Machine-learning estimates, not calculations

estimated r2SCAN+rVV10 run on cubic Nb3Ge (110) on top of orthorhombic Sr3SiO (001) (remark: this method failed a lab check: work of separation) finished: work per unit area to separate the interface into two free surfaces = 1.95 J/m^2
estimated r2SCAN+rVV10 run on orthorhombic Ti6Ge5 (010) on top of tetragonal NbAs (001) finished: work per unit area to separate the interface into two free surfaces = 3.89 J/m^2
estimated r2SCAN+rVV10 run on I-42d MgSiAs2(001) on F-43m TiCoSb(100) finished: work per unit area to separate the interface into two free surfaces = 2.26 J/m^2
estimated r2SCAN+rVV10 run on tetragonal WSi2 (001) on top of tetragonal FePd (001) finished: work per unit area to separate the interface into two free surfaces = 4.43 J/m^2
estimated r2SCAN+rVV10 run on tetragonal BaAu2O4 (100) on top of tetragonal SrAu2O4 (100) finished: work per unit area to separate the interface into two free surfaces = 2.91 J/m^2
estimated r2SCAN+rVV10 run on cubic ZrC (100) on top of hexagonal ZrTe (10-10) finished: work per unit area to separate the interface into two free surfaces = 0.56 J/m^2
estimated r2SCAN+rVV10 run on trigonal HfTe2 (0001) on top of cubic LaSb (100) finished: work per unit area to separate the interface into two free surfaces = 0.5 J/m^2
estimated r2SCAN+rVV10 run on rhombohedral RbLuO2 (0001) on top of cubic CdSe (110) finished: work per unit area to separate the interface into two free surfaces = 0.31 J/m^2
estimated r2SCAN+rVV10 run on cubic ScNi2 (110) on top of cubic LaPb3 (100) finished: work per unit area to separate the interface into two free surfaces = 2.66 J/m^2
estimated r2SCAN+rVV10 run on cubic ZrRu (111) on top of cubic VFeSb (110) (remark: this method failed a lab check: work of separation) finished: work per unit area to separate the interface into two free surfaces = 3.67 J/m^2
estimated r2SCAN+rVV10 run on tetragonal Nb3Si (110) on top of cubic Ag (110) finished: work per unit area to separate the interface into two free surfaces = 2.69 J/m^2
estimated r2SCAN+rVV10 run on Pm-3n V3Si(110) on Fm-3m Li2Te(110) (remark: this method failed a lab check: work of separation) finished: work per unit area to separate the interface into two free surfaces = 1.37 J/m^2